Surrogate-model predictions

With estimated r2SCAN, we obtain for Pd on interstitial sites, q = +2 in C (diamond-cubic) a migration barrier of 2.14 eV. With ML-estimated r2SCAN, we obtain for F substituting C and migrating via a C vacancy in charge state 0 in SiC [P63mc] (4H) an activation energy for migration of 3.47 eV. With surrogate HSE06, we obtain for Si_Zr–V_Zr pair in the -4 charge state in ZrO2 (tetragonal) a migration barrier of 3.1 eV. Calculations on interstitially diffusing W carrying total charge +2 in garnet Y3Al5O12 with ML-predicted HSE06 yield a diffusion barrier of 1.38 eV. With ML-predicted r2SCAN, we obtain for As migration by the vacancy mechanism in SiO2 [P3221] (α-quartz, on O's site, paired with a vacancy of O, charge -1) a migration barrier of 4.58 eV. Calculations on mobile interstitial S with charge -2 in ZrSiO4 (zircon-type) with ML-r2SCAN yield a hopping barrier for long-range diffusion of 0.39 eV. Calculations on interstitially diffusing Au carrying total charge +1 in BAs (zinc-blende) with ML-estimated r2SCAN yield a rate-limiting migration barrier of 1.24 eV. Calculations on Ca_Ta + V_Ta complex in TaN [P-6m2] (WC-type) with surrogate r2SCAN yield a migration barrier of 3.81 eV. Calculations on the P interstitial with charge +1 in HfSiO4 (zircon-type) with ML-r2SCAN yield a kinetic barrier to long-range diffusion of 1.19 eV. With ML-predicted r2SCAN, we obtain for As(i) in the +1 charge state in ZnTe (zinc-blende) a diffusion barrier of 0.51 eV. Calculations on S on interstitial sites carrying total charge +2 in GeO2 (rutile) with surrogate r2SCAN yield a migration barrier of 1.47 eV. Calculations on mobile interstitial Cu in the +2 charge state in zinc-blende ZnSe with ML-HSE06 yield a migration enthalpy of 0.36 eV. Calculations on Si interstitial with charge +4 in rhombohedral LiTaO3 with ML-HSE06 yield an energy barrier for diffusion (excluding formation) of 2.53 eV. Calculations on the -1 state of the H interstitial in wurtzite GaN with surrogate r2SCAN yield a kinetic barrier to long-range diffusion of 1.6 eV. Calculations on As in interstitial configuration in charge state +5 in litharge-type SnO with ML-r2SCAN yield a rate-limiting migration barrier of 1.38 eV. With ML-estimated HSE06, we obtain for N substituting O and migrating via a O vacancy carrying total charge -1 in HfO2 [Pca21] (polar orthorhombic) a migration barrier of 3.04 eV. Calculations on the Ge_Zn–V_Zn complex in charge state -2 in wurtzite ZnO with ML-r2SCAN yield an energy barrier for diffusion (excluding formation) of 1.37 eV. With surrogate r2SCAN, we obtain for substitutional Re on the W sublattice diffusing with a W vacancy in bcc W a kinetic barrier to long-range diffusion of 2 eV. With surrogate r2SCAN, we obtain for vacancy-mediated F_Ti (V_Ti partner) in rock-salt TiC a migration barrier of 4.65 eV. With estimated HSE06, we obtain for interstitially diffusing Sn in the +2 charge state in Sc2O3 [Ia-3] (bixbyite) a kinetic barrier to long-range diffusion of 1.68 eV. Calculations on the -1 state of vacancy-mediated N_F (V_F partner) in fluorite CaF2 with ML-HSE06 yield a rate-limiting migration barrier of 1.42 eV. With ML-predicted r2SCAN, we obtain for substitutional Mg on the Ge sublattice diffusing with a Ge vacancy, q = -2 in Ge [Fd-3m] (diamond-cubic) a long-range migration barrier of 1.31 eV. With ML-r2SCAN, we obtain for Cl hopping via vacancies in BN [P63/mmc] (hexagonal, on N's site, paired with a vacancy of N, charge +3) a diffusion barrier of 5.13 eV. Calculations on P_Ti with a neighbouring V_Ti, q = -3 in TiO2 (rutile) with ML-predicted r2SCAN yield an energy barrier for diffusion (excluding formation) of 1.89 eV.